# Approximate values from a learned model (not first-principles results)

Within ML-r2SCAN+rVV10 shifted to the HSE06 gap, potassium strontium lead chloride (K₂SrPbCl₆) [R3, no. 146] is found to have an ideal solar cell efficiency for a 0.5 μm thick absorber with direct absorption only of 0.0 %.
Within ML-DFT (r2SCAN), Ir₆Pt₂In₈ICl₂ [C2, no. 5] is found to have a cohesive energy (E_coh) of 4.48 eV/atom.